Machine-learning estimates for real and hypothetical materials (not calculations):

We ran ML-RPBE on the (0 1 0) surface plane of Ho2Ni2Pb (space group Cmmm) and found that its E_ads of CO (RPBE) is -1.57 eV.
We ran ML-r²SCAN+rVV10 on double-layer LaSnP2Se6 (remark: this method failed a lab check) and found that its work of separation is 0.264 J/m^2.